Estimates for ideal, clean interfaces

ML-predicted r²SCAN+rVV10 predicts that HfS2(0001) (P-3m1)/MgH2(110) (P42/mnm) has an ideal work of separation of 0.25 J/m2.